{"compound": "ZnIn₂SnO₆", "space_group": "R3, rhombohedral", "system": "nickel incorporated on the indium sublattice", "method": "an ML model of the study of a defect (r2SCAN, against HSE06's band edges)", "remark": "further charges may be stable", "defect formation energy (DFE) with E_F at the center of the band gap, under defect-favoring growth conditions [eV]": 0.80}
{"compound": "Ba₉Cu₂Zn₄O₁₄", "space_group": "C2/m, monoclinic", "system": "copper-on-zinc antisite defect, in the growth limit that most favours this defect", "method": "ML-r2SCAN with HSE06 band edges", "remark": "further charges may be stable", "defect formation enthalpy with the Fermi energy at midgap [eV]": 0.64}
{"compound": "Si3P4", "space_group": "P-43m", "system": "As on Si's site, in the growth that favours it most", "method": "ML-r2SCAN with HSE06 band edges", "remark": "further charges may be stable", "defect formation enthalpy with the Fermi energy at midgap [eV]": 0.87}
{"compound": "PbO", "space_group": "Pbcm, orthorhombic", "system": "nitrogen incorporated on the oxygen sublattice", "method": "an ML model of the study of a defect (r2SCAN+rVV10, against HSE06's band edges)", "remark": "further charges may be stable", "defect formation energy (DFE) with E_F at the center of the band gap, under defect-favoring growth conditions [eV]": 2.64}
{"compound": "BSBr", "space_group": "Pca21", "system": "Pd on S's site", "method": "an ML model of the study of a defect (r2SCAN+rVV10, against HSE06's band edges)", "remark": "further charges may be stable", "defect formation energy (DFE) with E_F at the center of the band gap, under defect-favoring growth conditions [eV]": 2.34}
{"compound": "CaAl2O4", "space_group": "Pnma", "system": "interstitial H", "method": "an ML model of the study of a defect (r2SCAN, against HSE06's band edges)", "remark": "further charges may be stable", "defect formation energy (DFE) with E_F at the center of the band gap, under defect-favoring growth conditions [eV]": 2.05}
{"compound": "HgZn₃S₄", "space_group": "P4̄m2, tetragonal", "system": "zinc monovacancy, in the growth limit that most favours this defect", "method": "ML-r2SCAN+rVV10 with HSE06 band edges", "remark": "further charges may be stable", "defect formation enthalpy with the Fermi energy at midgap [eV]": 1.36}
{"compound": "SrScRhS₄", "space_group": "P2₁/m, monoclinic", "system": "fluorine incorporated on the sulfur sublattice, in the growth limit that most favours this defect", "method": "ML-r2SCAN+rVV10 with HSE06 band edges", "remark": "further charges may be stable", "defect formation enthalpy with the Fermi energy at midgap [eV]": 1.31}
{"compound": "Cu₂InAlTe₄", "space_group": "I4̄2m, tetragonal", "system": "magnesium incorporated on the copper sublattice, in the growth limit that most favours this defect", "method": "ML-r2SCAN+rVV10 with HSE06 band edges", "remark": "further charges may be stable", "defect formation enthalpy with the Fermi energy at midgap [eV]": 0.56}
{"compound": "LaIrO₃", "space_group": "Pnma, orthorhombic", "system": "zinc incorporated on the iridium sublattice, in the growth limit that most favours this defect", "method": "ML-r2SCAN with HSE06 band edges", "remark": "further charges may be stable", "defect formation enthalpy with the Fermi energy at midgap [eV]": -0.73}
{"compound": "X1-Ho₂SiO₅", "system": "silicon monovacancy, in the growth limit that most favours this defect", "method": "ML-r2SCAN with HSE06 band edges", "remark": "further charges may be stable", "defect formation enthalpy with the Fermi energy at midgap [eV]": 2.86}
{"compound": "Mn₂MgSnTe₄", "space_group": "I4̄2m, tetragonal", "system": "magnesium-on-manganese antisite defect, in the growth limit that most favours this defect", "method": "ML-r2SCAN+rVV10 with HSE06 band edges", "remark": "further charges may be stable", "defect formation enthalpy with the Fermi energy at midgap [eV]": -0.02}
{"compound": "Sr₂ZnBiP", "space_group": "P2₁/m, monoclinic", "system": "sodium incorporated on the strontium sublattice, in the growth limit that most favours this defect", "method": "ML-r2SCAN+rVV10 with HSE06 band edges", "remark": "further charges may be stable", "defect formation enthalpy with the Fermi energy at midgap [eV]": 0.71}
{"compound": "TiCoSb", "space_group": "F4̄3m, cubic", "system": "nickel incorporated on the cobalt sublattice", "method": "an ML model of the study of a defect (r2SCAN, against HSE06's band edges)", "remark": "further charges may be stable", "defect formation energy (DFE) with E_F at the center of the band gap, under defect-favoring growth conditions [eV]": 0.18}
{"compound": "Al₂Ga₂C₂SeS", "space_group": "I4̄, tetragonal", "system": "carbon monovacancy, in the growth limit that most favours this defect", "method": "ML-r2SCAN+rVV10 with HSE06 band edges", "remark": "further charges may be stable", "defect formation enthalpy with the Fermi energy at midgap [eV]": 2.22}
{"compound": "Cs₂AuBrF₈", "space_group": "Immm, orthorhombic", "system": "bromine monovacancy, in the growth limit that most favours this defect", "method": "ML-r2SCAN with HSE06 band edges", "remark": "further charges may be stable", "defect formation enthalpy with the Fermi energy at midgap [eV]": 1.92}
{"compound": "AgCd₂InS₄", "space_group": "I4̄, tetragonal", "system": "indium-on-silver antisite defect, in the growth limit that most favours this defect", "method": "ML-r2SCAN+rVV10 with HSE06 band edges", "remark": "further charges may be stable", "defect formation enthalpy with the Fermi energy at midgap [eV]": 0.31}
{"compound": "Cu₂ZnSiTe₂Se₂", "space_group": "C2, monoclinic", "system": "palladium incorporated on the silicon sublattice", "method": "an ML model of the study of a defect (r2SCAN, against HSE06's band edges)", "remark": "further charges may be stable", "defect formation energy (DFE) with E_F at the center of the band gap, under defect-favoring growth conditions [eV]": 1.80}
{"compound": "MgHgSe₂", "space_group": "P3m1, trigonal", "system": "hydrogen interstitial, in the growth limit that most favours this defect", "method": "ML-r2SCAN+rVV10 with HSE06 band edges", "remark": "further charges may be stable", "defect formation enthalpy with the Fermi energy at midgap [eV]": 1.08}
{"compound": "BaZn₂O₃", "space_group": "Immm, orthorhombic", "system": "aluminum incorporated on the zinc sublattice, in the growth limit that most favours this defect", "method": "ML-r2SCAN with HSE06 band edges", "remark": "further charges may be stable", "defect formation enthalpy with the Fermi energy at midgap [eV]": -0.31}
{"compound": "LaBe₃Al₉C₉", "space_group": "Pnma, orthorhombic", "system": "phosphorus incorporated on the carbon sublattice, in the growth limit that most favours this defect", "method": "ML-r2SCAN with HSE06 band edges", "remark": "further charges may be stable", "defect formation enthalpy with the Fermi energy at midgap [eV]": 1.24}
{"compound": "Ba₂GeSb₄S₁₀", "space_group": "P4₂/mbc, tetragonal", "system": "sulfur monovacancy, in the growth limit that most favours this defect", "method": "ML-r2SCAN+rVV10 with HSE06 band edges", "remark": "further charges may be stable", "defect formation enthalpy with the Fermi energy at midgap [eV]": 0.75}
{"compound": "C₁₆H₁₀I₂O₂", "space_group": "C2/c, monoclinic", "system": "copper interstitial", "method": "an ML model of the study of a defect (r2SCAN, against HSE06's band edges)", "remark": "further charges may be stable", "defect formation energy (DFE) with E_F at the center of the band gap, under defect-favoring growth conditions [eV]": 1.72}
{"compound": "Si₂OP₂", "space_group": "Cmc2₁, orthorhombic", "system": "oxygen monovacancy, in the growth limit that most favours this defect", "method": "ML-r2SCAN with HSE06 band edges", "remark": "further charges may be stable", "defect formation enthalpy with the Fermi energy at midgap [eV]": 0.97}
{"compound": "Sc₃GaTe₆", "space_group": "Cmc2₁, orthorhombic", "system": "native scandium interstitial, in the growth limit that most favours this defect", "method": "ML-r2SCAN+rVV10 with HSE06 band edges", "remark": "further charges may be stable", "defect formation enthalpy with the Fermi energy at midgap [eV]": 1.91}
{"compound": "B5PS", "space_group": "P63mc", "system": "P on S's site, in the growth that favours it most", "method": "ML-r2SCAN with HSE06 band edges", "remark": "further charges may be stable", "defect formation enthalpy with the Fermi energy at midgap [eV]": 0.17}
{"compound": "K5AuP2", "space_group": "P63/mmc", "system": "C on P's site, in the growth that favours it most", "method": "ML-r2SCAN+rVV10 with HSE06 band edges", "remark": "further charges may be stable", "defect formation enthalpy with the Fermi energy at midgap [eV]": 3.44}
{"compound": "Rb₂BaU₂S₇", "space_group": "I4/mmm, tetragonal", "system": "nitrogen incorporated on the sulfur sublattice, in the growth limit that most favours this defect", "method": "ML-r2SCAN+rVV10 with HSE06 band edges", "remark": "further charges may be stable", "defect formation enthalpy with the Fermi energy at midgap [eV]": 2.47}
{"compound": "NaScS₂", "space_group": "R3̄m, rhombohedral", "system": "holmium incorporated on the sodium sublattice, in the growth limit that most favours this defect", "method": "ML-r2SCAN+rVV10 with HSE06 band edges", "remark": "further charges may be stable", "defect formation enthalpy with the Fermi energy at midgap [eV]": -1.48}
{"compound": "Ba4HfN4", "space_group": "P-1", "system": "interstitial N, in the growth that favours it most", "method": "ML-r2SCAN with HSE06 band edges", "remark": "further charges may be stable", "defect formation enthalpy with the Fermi energy at midgap [eV]": 1.05}
{"compound": "In₂GeSe", "space_group": "I4̄2d, tetragonal", "system": "selenium-on-germanium antisite defect, in the growth limit that most favours this defect", "method": "ML-r2SCAN+rVV10 with HSE06 band edges", "remark": "further charges may be stable", "defect formation enthalpy with the Fermi energy at midgap [eV]": -0.12}
{"compound": "La₃TaO₇", "space_group": "Cmcm, orthorhombic", "system": "indium incorporated on the tantalum sublattice", "method": "an ML model of the study of a defect (r2SCAN, against HSE06's band edges)", "remark": "further charges may be stable", "defect formation energy (DFE) with E_F at the center of the band gap, under defect-favoring growth conditions [eV]": -0.86}